Estimated by a model fitted to DFT

According to ML-HSE, the Kᵢ–Ge(Al) complex in AlN has a binding energy (positive means attraction) for Ge(Al)′ + Kᵢ′ -> (Ge(Al)–Kᵢ)′′ of 1.26 eV.

At the ML-predicted HSE level, the Feᵢ–Ta(Hf) complex in HfO₂ [#29] (remark: shallow levels aren't counted) shows a (5+/4+) defect level above the top of the valence band of 0.88 eV.

According to estimated HSE, the Vac(Hf)–P(Hf) complex in ZrHfO₄ [#7] (compositionally ordered alloy) has a binding energy (positive means attraction) for Fermi level at the host's own trapped hole's level of 0.89 eV.

At the ML-HSE level, the Nb(Sn)–As(Sn) complex in rutile SnO₂ [#136] shows a binding energy (positive means attraction) for Fermi level at the valence band maximum of -0.18 eV.

According to ML-estimated HSE, the Lu(Sc)–B(Sc) complex in cubic Sc₂O₃ (remark: shallow levels aren't counted) has a (0/2−) defect level above the top of the valence band of 5.32 eV.

At the ML-HSE level, the Vac(C)–Ga(C) complex in beta-SiC (remark: shallow levels aren't counted) shows a (2+/+) defect level above the top of the valence band of 0.52 eV.

At the surrogate HSE level, the Te(Ge)–C(Ge) complex in Ge shows a binding energy (positive means attraction) for C(Ge)× + Te(Ge)•• -> (C(Ge)–Te(Ge))•• of -0.21 eV.

At the surrogate HSE level, Re on Ga's site next to interstitial H in wurtzite GaN [P63mc] shows a binding energy (positive means attraction) for neutral defects of 1.72 eV.

At the surrogate HSE level, the Kᵢ–Cl(S) complex in tungstenite (WS₂) [#194] shows a binding energy (positive means attraction) for Cl(S)× + Kᵢ• + e⁻ -> (Cl(S)–Kᵢ)× of 0.06 eV.

According to ML-HSE, the Ti(Zn)–O(Zn) complex in ZnO has a binding energy (positive means attraction) for Fermi level at the valence band maximum of -1.11 eV.

According to ML-predicted HSE, As on Hf's site next to Mo on Hf's site in HfSiO4 [I41/amd] (remark: shallow levels aren't counted) has a (3+/2+) defect level above the top of the valence band of 2.25 eV.

According to ML-predicted HSE, the Fᵢ–Li(Al) complex in rhombohedral perovskite AlLaO₃ has a binding energy (positive means attraction) for Li(Al)′ + Fᵢ× -> (Li(Al)–Fᵢ)′ of 1.53 eV.